Machine-learning estimates, not calculations

With surrogate HSE06 hybrid DFT, we obtain for a vacancy of Hf next to a vacancy of Hf in monoclinic HfO2 (P21/c) a binding energy (positive if they attract) (between neutral defects) of 1.13 eV. Calculations on Ga on Si's site next to interstitial Si in 4H-SiC (P63mc) with estimated HSE06 hybrid DFT (remark: shallow levels aren't counted) yield a transition level above valence band (+1/0) of 2.62 eV. With ML-HSE06 hybrid DFT, we obtain for the (Cr(i)–C(O)) defect complex in baddeleyite (zirconium(IV) oxide) a binding energy (positive if they attract) (C_O(-1) + Cr_i(+1) → C_O–Cr_i(0)) of 2.23 eV.